Estimated by a model fitted to DFT

Within estimated HSE06, Ge on Si's site next to Pd on Si's site in diamond cubic Si (Fd-3m) is found to have a binding energy Eb for Ge_Si^{0} + Pd_Si^{0} -> (Ge_Si-Pd_Si)^{0} (energy released on pairing) of 0.1 eV.

Within ML-predicted HSE06, a Sn–K defect pair (Sn_Al–K_i) in corundum (aluminium oxide) is found to have a binding energy Eb for Sn_Al^{-} + K_i^{+} -> (Sn_Al-K_i)^{0} (energy released on pairing) of 0.85 eV.

Within estimated HSE06, N on O's site next to interstitial Li in HfO2 (Pca21) is found to have a binding energy Eb for Fermi level in the middle of the gap (energy released on pairing) of 0.36 eV.

Within ML-estimated HSE06, an As–Mg defect pair (As_Si–Mg_Si) in 4H-silicon carbide is found to have a binding energy Eb for As_Si^{+} + Mg_Si^{-} -> (As_Si-Mg_Si)^{0} (energy released on pairing) of 0.55 eV.

A Mg–Na defect pair (Mg_In–Na_In) in cubic indium sesquioxide was studied in ML-estimated HSE06, where its binding energy Eb for Mg_In^{-} + Na_In^{-} -> (Mg_In-Na_In)^{2-} (energy released on pairing) equals 0.16 eV.

Within ML-estimated HSE06, an In–Ni defect pair (In_Ge–Ni_i) in diamond-cubic germanium is found to have a binding energy Eb for neutral defects (energy released on pairing) of 0.39 eV.

A S–H defect pair (S_Si–H_i) in zinc-blende SiGe (chemically ordered alloy) was studied in estimated HSE06, where its binding energy Eb for S_Si^{2+} + H_i^{-} -> (S_Si-H_i)^{+} (energy released on pairing) equals 1.22 eV.

Within ML-predicted HSE06, a Ga–H defect pair (Ga_Al–H_i) in wurtzite aluminum nitride (P63mc, no. 186) is found to have a binding energy Eb for Ga_Al^{0} + H_i^{+} -> (Ga_Al-H_i)^{+} (energy released on pairing) of 0.16 eV.

Within surrogate HSE06, a Sc–Ge defect pair (Sc_Ge–Ge_i) in rutile germanium oxide (P42/mnm, no. 136) is found to have a binding energy Eb for Sc_Ge^{-} + Ge_i^{2+} -> (Sc_Ge-Ge_i)^{+} (energy released on pairing) of 1.43 eV.

Within ML-predicted HSE06, a Li–N defect pair (Li_Ca–N_F) in alpha-calcium fluoride is found to have a binding energy Eb for Li_Ca^{-} + N_F^{2+} -> (Li_Ca-N_F)^{+} (energy released on pairing) of 2.3 eV.

An As–Ga defect pair (As_O–Ga_Hf) in HZO (Pc, no. 7) (chemically ordered alloy) was studied in surrogate HSE06, where its binding energy Eb for Fermi level at the host's own trapped hole's level (energy released on pairing) equals 2.19 eV.

Within estimated HSE06, a F–Mn defect pair (F_i–Mn_i) in rutile titania is found to have a binding energy Eb for F_i^{-} + Mn_i^{0} -> (F_i-Mn_i)^{-} (energy released on pairing) of 0.2 eV.